Surrogate-model predictions

surrogate HSE06 run on m-HfO2, beryllium substituting for hafnium paired with a tungsten atom occupying a hafnium site (remark: shallow levels aren't counted) finished: transition level above valence band (+2/0) = 0.95 eV
ML-HSE06 run on rutile SnO2, F at an O site beside C on the O site (remark: shallow levels aren't counted) finished: +5/+3 level, VBM-referenced = 1.11 eV
ML-predicted HSE06 run on alpha-quartz SiO2 (P3221), complex of strontium in place of one silicon atom and a sodium atom at an interstitial site finished: association energy for Sr_Si(-2) + Na_i(+1) → Sr_Si–Na_i(-1) = 2.69 eV
estimated r2SCAN run on 4H-carborundum, interstitial vanadium diffusion, neutral charge state finished: migration barrier = 2.68 eV